Approximate values from a learned model (not first-principles results):

Calculations on non-crystalline CoFeScB (atomic ratio Co:Fe:Sc:B = 41:24:12:23) with ML-DFT-r2SCAN (remark: a learned potential made the glass) yield a mass density (ρ) of 6.83 g/cm^3.